Within ML-r2SCAN+rVV10, SnCdCa2Cl8 (C222) is found to have a predicted band gap of 3.48 eV.
Within ML-r2SCAN+rVV10 with HSE06 band edges, P63mc BeO(10-10) on Fm-3m SnTe(110) is found to have a valence offset (film less substrate) of -4.28 eV.
barium in silver at 600 K was studied in ML-r2SCAN, where its free energy of segregation to grain boundaries equals -1.36 eV.
Au4RuSn2Sr10Ba14 (Fm-3m) was studied in ML-r2SCAN+rVV10, where its shear modulus equals 9.3 GPa.
Within ML-r2SCAN+rVV10, AlNaSe2 (P-4m2) is found to have a hole mass of 1.05 m_e.
Within ML-r2SCAN, a film of crystalline W3Y on a-HfSiO4, interfacial oxygen 2 nm⁻² (remark: a learned potential made the glass; this method failed a lab check) is found to have an effective work function of 3.93 eV.
Within ML-r2SCAN, TaGa4Cu4Pd2 (I4/mmm) is found to have a bulk modulus of 154 GPa.
Within ML-r2SCAN with hybrid band edges, the interface between a-Ge0.8Ta0.2O2.1 and GaN (remark: a learned potential made the glass; this method failed a lab check) is found to have an electron barrier of 1.26 eV.